Learned estimates of DFT results for possibly hypothetical materials (not calculations)

C2H4N4Te2S2 in No. 11 was studied in ML-r2SCAN+rVV10, where its electron effective mass equals 1.36 m_e.